compound, theory, remark, electron barrier [eV]
HfZn2 on InGaP2(110), ML-r²SCAN with HSE06 band edges, this method failed a lab check, 0.73
TiIr/GaAs(100) stack, ML-r²SCAN with HSE06 band edges, this method failed a lab check, 0.48
AuCu/F-terminated diamond(111) stack, ML-r²SCAN with HSE06 band edges, this method failed a lab check, 1.03
Ni5Ga3/GaP(100) stack, ML-r²SCAN with HSE06 band edges, this method failed a lab check, 1.23
Ga/6H-SiC(0001) stack, ML-r²SCAN with HSE06 band edges, this method failed a lab check, 1.09
Ru on N-terminated diamond(001), ML-r²SCAN with HSE06 band edges, this method failed a lab check, 3.16
GdSi2 on BeTe(001), ML-r²SCAN with HSE06 band edges, this method failed a lab check; 4f levels left out, 1.63
Sr5Ge3 on 4H-SiC(000-1), ML-r²SCAN with HSE06 band edges, this method failed a lab check, 2.57
NiAs2/AlN(10-10) stack, ML-r²SCAN with HSE06 band edges, this method failed a lab check, 2.69
Sc3RuC4/4H-SiC(000-1) stack, ML-r²SCAN with HSE06 band edges, this method failed a lab check, 1.11
Mo3P/InGaP2(001) stack, ML-r²SCAN with HSE06 band edges, this method failed a lab check, 0.83
BaSi/BP(001) stack, ML-r²SCAN with HSE06 band edges, this method failed a lab check, 1.02
"PdCu/Si(100) stack, with F segregation", ML-r²SCAN with HSE06 band edges, this method failed a lab check, 0.61
K/SiGe(110) stack, ML-r²SCAN with HSE06 band edges, this method failed a lab check, 0.84
Rh3Te2/3C-SiC(100) stack, ML-r²SCAN with HSE06 band edges, this method failed a lab check, 0.70
AuGa/AlSb(001) stack, ML-r²SCAN with HSE06 band edges, this method failed a lab check, 1.03
"PdSn3/Si(110) stack, with In segregation", ML-r²SCAN with HSE06 band edges, this method failed a lab check, 0.70
Nb3Pt/AlGaN2(000-1) stack, ML-r²SCAN with HSE06 band edges, this method failed a lab check, 1.79
Ti3Sb/ZnTe(001) stack, ML-r²SCAN with HSE06 band edges, this method failed a lab check, 1.20
Ti3Ga/InGaP2(001) stack, ML-r²SCAN with HSE06 band edges, this method failed a lab check, 0.71
MgAu/O-terminated diamond(100) stack, ML-r²SCAN with HSE06 band edges, this method failed a lab check, 3.95
Hf3Rh5/Ga2AsP(001) stack, ML-r²SCAN with HSE06 band edges, this method failed a lab check, 0.97
RhTe2 on 3C-SiC(001), ML-r²SCAN with HSE06 band edges, this method failed a lab check, 0.34
"ZrNi/Si(100) stack, with Au segregation", ML-r²SCAN with HSE06 band edges, this method failed a lab check, 0.39
ZrSi/diamond(100) stack, ML-r²SCAN with HSE06 band edges, this method failed a lab check, 3.98
TiCr2/H-terminated diamond(111) stack, ML-r²SCAN with HSE06 band edges, this method failed a lab check, 4.24
Ni2Si on F-terminated diamond(110), ML-r²SCAN with HSE06 band edges, this method failed a lab check, 0.98
ZrGa2 on Si(110), ML-r²SCAN with HSE06 band edges, this method failed a lab check, 0.34
Nb3Ga2/6H-SiC(0001) stack, ML-r²SCAN with HSE06 band edges, this method failed a lab check, 0.87
"ZrIr2/Si(100) stack, with P segregation", ML-r²SCAN with HSE06 band edges, this method failed a lab check, 0.42
Ti2Ga3 on AlN(000-1), ML-r²SCAN with HSE06 band edges, this method failed a lab check, 2.36
CuGa2/Si(111) stack, ML-r²SCAN with HSE06 band edges, this method failed a lab check, 0.70